# Neural-network predictions for possibly hypothetical materials

Task: estimate the ML-r2SCAN and PBEsol result for Gd3(GaO3)S3 in P-1.
Answer: ionic dielectric constant 11.1